Surrogate-model predictions

Within surrogate HSE06, La on B's site next to a vacancy of B in cubic BAs in F-43m is found to have an Eb (energy cost of separating the pair) for (La_B–V_B) (q = -3) formed from La_B (q = 0) + V_B (q = -3) of 0.97 eV.